In place of calculations or measurements, all entries below give a machine-learned model's estimate of what the named method would yield. Some random noise has been added.

The short answer is that the ML-HSE06 binding energy of the added interstitial for interstitial Zr trapped by a dopant-vacancy complex of composition Te4V in Si (Fd-3m) (remark: all defects neutral) is 0.5 eV.
Estimated minimum segregation energy (interface minus semiconductor interior, at the most favourable site) for an interstitial Fe atom at the buried interface of amorphous Sc0.8Y0.2O1.5-covered Si(001) (remark: an idealized interface; a learned potential made the glass) (ML-r2SCAN): about 0.2 eV.
Applied to amorphous Sc0.9Al0.1O1.5 on Si(001) with a single O interstitial at the interface (remark: an idealized interface; a learned potential made the glass), ML-r2SCAN gives the dopant segregation energy (positive if the dopant prefers the semiconductor interior to every interface site) as about -1.1 eV.
This section concerns the first-neighbour pair formed by the As-on-O substitution and Ag at an interstitial site in rhombohedral LaAlO3, whose defect-pair binding energy (all species neutral, positive for attraction) in ML-HSE06 is 3.8 eV.
For a single Al2V defect in Ge (remark: all defects neutral), ML-HSE06 gives the overall binding energy as 1.1 eV.
Applied to one W atom in an interstitial position captured by the V_Ge defect in SiGe, ML-HSE06 gives the defect binding energy (pair and separate parts all uncharged, positive means bound) as about 2.61 eV.
System: a defect pair in Cu2O (Pn-3m) with N at a site normally held by O next to Te occupying one O site; functional: ML-HSE06; pair binding energy (energy of the isolated neutral defects minus that of the neutral pair): 0.0 eV.
Entry for the first-neighbour pair formed by the Ni-on-Ca substitution and H substituting for F in CaF2: ML-HSE06 binding energy (neutral pair relative to its separate neutral parts, positive if bound) = 5.64 eV.
Modelling the complex formed when a single Pd interstitial joins a monovacancy with two Ga substituted in its first shell in silicon with ML-HSE06, one finds that the capture energy (drop in energy on adding one neutral interstitial to the neutral cluster) is about 3.1 eV.
The value we adopt for the ML-r2SCAN relaxed work of adhesion of the W(110)-on-rock salt-type TaN(001) interface carrying S impurities at 4.2e14 cm⁻² (remark: not checked against measurements) is about 1.6 J/m².
